Surrogate-model predictions

| Formula | Case | Functional | Remark | Result |
|---|---|---|---|---|
| monoclinic HfO2 | Mn_Hf-Ti_Hf complex | surrogate HSE06 | - | binding energy (positive if they attract) (between neutral defects) 0.12 eV |
| 4H-SiC | Au_C-C_i complex | surrogate HSE06 | shallow levels aren't counted | +1/0 charge-state transition energy above the VBM 1.59 eV |
| α-Al2O3 | Cu atom at an interstitial site beside a C_i interstitial | ML-estimated HSE06 | shallow levels aren't counted | position of the +2/+1 level above the VBM 3.24 eV |
| cubic In2O3 | gallium atom occupying an indium site next to lithium on the indium site | ML-estimated HSE06 | - | complex binding energy with E_F at the conduction band's bottom 0.05 eV |
| wurtzite GaN | Se on N's site next to Y on Ga's site | ML-HSE06 | - | binding energy for E_F pinned at the valence band's top -0.18 eV |